Surrogate-model predictions

formula & space group & case & method & remark & result \\
\hline
theta-Al$_2$O$_3$ & C2/m & vanadium interstitial complexed with aluminum-site titanium & ML-predicted HSE06 & shallow levels aren't counted & trap depth E$_c$ − E$_t$ (+/0) 1.9 eV \\
α-quartz SiO2 & P3221 & nearest-neighbour pair of an interstitial Na atom and one Li atom in an interstitial position & ML-estimated HSE06 & - & complex binding energy for total charge +2 -1.1 eV \\
Y2O3 & Ia-3 & +3 state of interstitial W, bixbyite & surrogate r2SCAN & - & migration barrier 2.16 eV \\
rutile GeO2 & - & nearest-neighbor pair of a Ni_i interstitial and substitutional tin on the germanium sublattice & ML-HSE06 & - & binding energy at E_F = the valence band's top -0.03 eV \\
rutile SnO2 & P42/mnm & C-on-O substitution immediately neighbouring K on the Sn sublattice & ML-HSE06 & - & complex binding energy, C_O(+4) + K_Sn(-2) → C_O–K_Sn(+2) 5.58 eV \\
zinc-blende GaP & - & interstitial C next to a Ga_i interstitial & ML-predicted HSE06 & shallow levels aren't counted & +2/+1 thermodynamic level (from VBM) 0.23 eV \\
wurtzite BeO & P63mc & 1NN complex of As on the Be sublattice with Mg substituting for Be & ML-estimated HSE06 & - & binding energy evaluated at the valence band's top -0.47 eV \\
m-HfO2 & - & Ca_Hf-I_O complex & ML-estimated HSE06 & shallow levels aren't counted & depth of the -1/-3 level below the CBM 0.26 eV \\
rhombohedral perovskite LaAlO3 & - & nearest-neighbor pair of silicon at an aluminum site and beryllium at a lanthanum site & ML-HSE06 & - & Fermi-level-dependent binding energy at the conduction band's bottom 0.58 eV \\
2H-MoS2 & P63/mmc & complex of boron in place of one molybdenum atom and calcium replacing a molybdenum atom & estimated HSE06 & - & binding energy of the neutral pair 1.62 eV \\
wurtzite GaN & P63mc & Sc substituting for Ga as a nearest neighbour of a single Mn interstitial & ML-estimated HSE06 & - & binding energy of the complex formed via Sc_Ga(0) + Mn_i(+1) → Sc_Ga–Mn_i(+1) 0.33 eV \\
2H-WS2 & P63/mmc & Te_S substitutional defect adjacent to an interstitial Cu atom & estimated HSE06 & - & binding energy of the complex formed via Te_S(0) + Cu_i(0) → Te_S–Cu_i(0) 0.03 eV \\
HfZrO4 & Pc & scandium substituting for hafnium paired with a Si_Zr substitution, an ordered alloy & ML-HSE06 & shallow levels aren't counted & thermodynamic +1/0 level above the valence band 0.75 eV \\
fluorite CaF2 & - & 1NN complex of an extra Li atom between lattice sites with the F monovacancy & ML-predicted HSE06 & shallow levels aren't counted & thermodynamic +2/+1 level above the valence band 6.6 eV \\
diamond cubic Si & Fd-3m & Ag_Si substitution next to a selenium atom occupying a silicon site & ML-predicted HSE06 & shallow levels aren't counted & ε(+2/+1) measured down from the conduction band edge 1.12 eV \\
2H-WSe2 & - & substitutional Mo on the W sublattice beside substitutional Ag on the W sublattice & ML-estimated HSE06 & - & binding energy (positive if they attract) (Ag_W(+1) + Mo_W(0) → Ag_W–Mo_W(+1)) -0.03 eV \\
ZnSe & - & S interstitial in the -2 charge state, zinc-blende & ML-predicted HSE06 & - & hopping barrier for long-range diffusion 1.11 eV \\
tetragonal SrTiO3 & - & K substituting for Sr directly beside one Be atom in place of a host Ti atom & ML-HSE06 & shallow levels aren't counted & location of ε(-1/-3) above the valence band edge 1 eV \\
monoclinic ZrO2 & P21/c & B on Zr's site next to In on Zr's site & ML-HSE06 & - & binding energy (positive if they attract) (between neutral defects) 1.22 eV \\
ZnS & - & La interstitial in charge state +3, zinc-blende & ML-estimated r2SCAN & - & migration energy 1.32 eV \\
diamond & - & Mg occupying one C site paired with one Y atom in place of a host C atom at nearest-neighbour distance & ML-predicted HSE06 & shallow levels aren't counted & +1/0 level, VBM-referenced 2.04 eV \\
AlN & - & mobile interstitial Hf with charge +2, wurtzite & ML-estimated HSE06 & - & migration barrier 2.07 eV \\
LiTaO3 & R3c & cobalt migration by the interstitial mechanism, rhombohedral, charge +1 & ML-predicted r2SCAN & - & activation energy for migration 1.42 eV \\
orthorhombic Si2N2O & - & mobile interstitial B carrying total charge +1 & ML-estimated HSE06 & - & energy barrier for diffusion (excluding formation) 1.68 eV \\